Estimates from a network trained on simulations for known or invented materials (not simulated directly)

1. melt-quenched amorphous aluminum silicon titanium scandium oxynitride (Si/(Al+Si+Ti+Sc) = 0.35, Ti/(Al+Si+Ti+Sc) = 0.07, Sc/(Al+Si+Ti+Sc) = 0.04, N/(N+O) = 0.3): ML-r2SCAN meta-GGA (remark: a learned potential made the glass) predicted electronic band gap taking tail states into account 2.39 eV
2. (02-21)-oriented Cu₂Cd₃P₁₀ surface (R3m): ML-r2SCAN+rVV10 ionisation energy 4.98 eV
3. AlGaAs₂(110)/MgPd interface: ML-r2SCAN meta-GGA interfacial energy 0.67 J m-2
4. W₃TeO₁₂ (R-3): ML-HSE06, on the structure from r2SCAN ion-clamped dielectric constant from the HSE06 hybrid functional 5.37